# Neural-network predictions for possibly hypothetical materials

| Crystal | Symmetry | Functional | Remark | Result |
|---|---|---|---|---|
| hexagonal Re2Ac2Se3S5 | P63mc, No. 186 | ML-r2SCAN | without LO-TO splitting | ω_max(Γ) 440 cm^-1 |
| amorphous Si54Y32Sc14 oxynitride with 23% N | - | ML-r2SCAN | a learned potential made the glass | estimated bandgap with tail states 3.57 eV |